Estimates, from a fitted model

Columns: ML-estimated refractive index; ML-estimated hardness [GPa]; ML-estimated formation enthalpy [eV/atom]
PF₃ (phosphorus trifluoride) (No. 40) | 1.33 1.05 -2.42
Rb2ZrI6 (Fm-3m) | 2.14 0.68 -1.41
Rb2Zn2W3O12 | 1.80 4.09 -2.18
W₂Ag₂S₇ | 3.19 1.65 -0.45
NiDy₂I₈ | 2.28 1.06 -1.18
CuMg₀.₀₁Cr₀.₉₉O₂ | 2.48 7.7 -1.74
Be₂RbBS₃F₂ | 1.76 3.88 -1.98
BiDy₃O₆ | 2.14 7.2 -3.17
InIBr2 | 2.11 0.61 -0.90
HScSi₂O₆ | 1.65 8.9 -3.07
Ca0.38Sr0.3069Mg0.0031Ba0.31F2 | 1.45 1.85 -4.20
As₃O₄F (No. 14) | 1.85 1.86 -1.49
Pb₃Al₂Ca₃O₁₂ | 2.10 8.5 -2.37
SrNiSi₂O₆ | 1.73 8.0 -2.87
HgCsC₂S₂ | 2.04 1.12 -0.22
CuCs₃Br₅ | 1.76 0.70 -1.56